Rough figures, taken from calculations and perturbed at random.

For reference, the approximate HSE06 transition level below conduction band (-2/-3) for a pair made of a vacancy on the Ge sublattice and an As-for-Ge substitution in argutite (GeO₂) (remark: As_Ge–v_Ge can rearrange into a lower defect) is about 2.1 eV.
The approximate r²SCAN with HSE06 band edges data give the hole barrier for Lu on O-terminated diamond(111) (remark: this method failed its lab check) as about 1.53 eV.
Turning to P migration by the interstitial mechanism in HfO2 (Pca21, polar orthorhombic, charge +5), the approximate r2SCAN upper bound on the migration barrier (within the (0 1 0) plane) amounts to about 2.24 eV.
The value we adopt for the approximate HSE06 transition level above valence band (0/-1) of P on C's site next to a vacancy of C in C (Fd-3m) is 1.1 eV.
Approximate r2SCAN puts the binding energy (positive if they attract) (Y_Zr(-1) + H_i(-1) → Y_Zr–H_i(-2)) for a pair made of a H interstitial defect and an Y-for-Zr substitution in baddeleyite (ZrO₂) at 0.00 eV.
The approximate r²SCAN+rVV10 with HSE06 band edges data give the conduction offset (film less substrate) for a film of ZnSe(110) on cubic ZnS(110) as about 0.27 eV.
The entry for C on B's site next to a vacancy of N in h-BN (P63/mmc) (remark: C_B–v_N can rearrange into a lower defect) records the approximate HSE06 transition level above valence band (+2/+1) as about 1.19 eV.
With approximate r2SCAN, the segregation energy at the deepest site for bromine in copper at 750 K is -1.54 eV.
If you need the conduction offset (film less substrate) for a film of InP(110) on TeO₃(112̄0), approximate r²SCAN+rVV10 with HSE06 band edges gives about 0.56 eV.
If approximate r2SCAN is used for Beᵢ migration in bulk 2H-MoS₂ (q = +2), the resulting migration barrier (within the (0 0 1) plane) is 0.6 eV.
The approximate HSE06 functional places the segregation energy (from the interior of In0.25Ga0.75As) for the Sc-for-Ga or Sc-for-In substitution at the heterointerface of In₀.₂₅Ga₀.₇₅As on (001)-oriented GaAs (1.56×10¹⁴ per cm²) at about 0.01 eV.
Note that the approximate r2SCAN migration barrier (in all three dimensions) for Si-vacancy-assisted migration of Si-site S in diamond-cubic Si (q = 0) (remark: By r2SCAN's final energies the form with 2 unpaired electrons is 0.03 eV lower, but its own barrier failed a test; By HSE06's final energies the form with 2 unpaired electrons is 0.12 eV lower, but its own barrier failed a test) is 1.49 eV.
The approximate HSE06 data give the transition level below conduction band (+2/0) for a pair made of a Sb-for-Ge substitution and a F-for-O substitution in rutile GeO₂ as about 0.44 eV.
For Ga-vacancy-assisted migration of Ga-site Mg in wurtzite GaN (q = -4) (remark: The guest and the vacancy have formal charges of one sign, so they may repel, and be kept together only by the definition), approximate HSE06 gives the top of the highest hop in which the guest moves as about 1.95 eV.
Going by approximate r²SCAN+rVV10, the unrelaxed work of separation for monolayer MoSSe (S side down) on Zn(0001) should be about 0.1 J/m².
